Approximate values from a learned model for possibly hypothetical materials (not calculations).

ML-r2SCAN+rVV10 predicts that NbRb2Br2Cl4 (I4/mmm, No. 139) has a hole effective mass mh* of 4.9 m_e.
ML-r²SCAN predicts that AlLiOSe (I4/mmm, No. 139) has a hole effective mass mh* of 0.77 m_e.